Machine-learning estimates:

Compound  Symmetry  Theory  Remark  Predicted bandgap energy [eV]
Ho5V2O12  C2/m  ML-HSE06 hybrid DFT  4f levels left out  2.30